# Approximate values from a learned model for real and hypothetical materials

formula & space group & theory & modulus of rigidity [GPa] \\
\hline
Zr$_{5}$Tl$_{4}$C$_{3}$N & No. 164 & ML-r²SCAN & 58 \\
NiB$_{16}$Pt$_{3}$ & No. 58 & ML-r²SCAN & 143 \\
Y$_{2}$MgNSe$_{2}$Br & No. 11 & ML-r2SCAN+rVV10 & 28.3 \\
NaBaBSe$_{3}$ & No. 12 & ML-r2SCAN+rVV10 & 12.7 \\
Ca$_{2}$PtGe & No. 11 & ML-GGA-PBEsol & 23.2 \\
KSn$_{2}$Se$_{4}$ & No. 8 & ML-r2SCAN+rVV10 & 8.9 \\
YbAl$_{4}$Ga$_{4}$Se$_{5}$S$_{5}$ & No. 20 & ML-r²SCAN & 24.8 \\
B10H12Ir2V10O2 & P21/c & ML-r2SCAN+rVV10 & 97 \\